# Output of a DFT surrogate

Q: What does ML-r2SCAN give for tetragonal Sr3Al2O6 (space group I4/mmm)?
A: The phonon free energy Fph(1000 K) is -218 meV per atom.